{"compound": "junction between Mg0.375Hg0.625Te and Hg0.3125Zn0.375Cd0.3125Te on a (001) CdTe substrate", "method": "ML-HSE06 + spin-orbit coupling", "remark": "this method failed a lab check", "band offset CBM(Hg0.3125Zn0.375Cd0.3125Te) − CBM(Hg0.625Mg0.375Te) [eV]": 0.1}
{"compound": "junction between Al0.25In0.75P and Al0.75In0.25As on a (001) InP substrate", "method": "ML-HSE06 + spin-orbit coupling", "remark": "this method failed a lab check", "band offset CBM(In0.25Al0.75As) − CBM(In0.75Al0.25P) [eV]": 0.2}
{"compound": "junction between Ge0.90625Si0.09375 and InAs on a (001) GaAs substrate", "method": "ML-HSE06 + spin-orbit coupling", "remark": "this method failed a lab check", "band offset CBM(InAs) − CBM(Si0.09375Ge0.90625) [eV]": -0.6}
{"compound": "junction between Cd0.9375Zn0.0625Te and Ga0.75Al0.25Sb on a (110) MgSe0.125Te0.875 substrate", "method": "ML-HSE06 + spin-orbit coupling", "remark": "this method failed a lab check", "band offset CBM(Al0.25Ga0.75Sb) − CBM(Zn0.0625Cd0.9375Te) [eV]": -0.3}